All results below come from a machine-learned surrogate that estimates what the named method would give; none is a calculation or measurement. Some random noise has been added.

Q: What is the estimated HSE06 pairwise binding energy for In0.5Ga0.5As, with In and Ga in alternate (001) planes (the real alloy is mostly random) with the Fe_i defect sitting right next to one Mo atom in place of a host In atom (remark: all defects neutral)? A: about 1.8 eV.
For the impurity-modified work of separation for Ru(0001) on GeO2(0001) (quartz structure) with 6.0e14 B atoms per square centimetre where the two meet (remark: not checked against measurements), the estimated r2SCAN value is about 0.83 J/m².
The estimated r2SCAN result for the relaxed separation work (lower of the values for leaving the impurity on the film or on the substrate) of an interface holding a sheet density of 7.3e14 F atoms per cm² between Al(111) and MoSi2(001) (molybdenum disilicide structure) (remark: not checked against measurements) is 0.8 J/m².
For the binding energy (energy released when two neutral defects form a neutral pair) for one Cu atom adsorbed on the sheet as a nearest neighbour of one N atom in place of a host Mo atom in monolayer MoTe2, the estimated HSE06 value is 3.06 eV.
Note on the complex formed when the W interstitial joins a vacancy with two Ge on neighbouring lattice sites in Si (Fd-3m): attachment energy (one extra neutral interstitial joining a neutral cluster, positive if bound) with estimated HSE06 is 3.0 eV.
The value we adopt for the estimated HSE06 pair dissociation energy (energy needed to split the neutral pair into isolated neutral defects) of the nearest-neighbour pair of P on the Mo sublattice and an extra Li atom on the monolayer in monolayer MoS2 is about 2.65 eV.
As for a complex of the Ba-on-Si substitution and Re at a site normally held by Si at nearest-neighbour separation in SiGe (F-43m) (remark: all defects neutral), the pairwise binding energy with estimated HSE06 comes out at 1.0 eV.
The entry for an interstitial Pt atom as a nearest neighbour of a single H interstitial in Ge (Fd-3m) records the estimated HSE06 binding energy (neutral pair relative to its separate neutral parts, positive if bound) as 1.2 eV.
The value we adopt for the estimated r2SCAN dopant segregation energy (positive if the dopant prefers the semiconductor interior to every interface site) of Be at a site normally held by Si at the interface between Au3Zn and Si(111) (remark: an idealized interface) is -0.71 eV.
Question: For the defect in Ge made by adding an interstitial Li atom to the dopant-decorated vacancy Zn3V, what is the trapping energy (energy released when the neutral cluster binds one more neutral interstitial) in estimated HSE06? Answer: 1.9 eV.
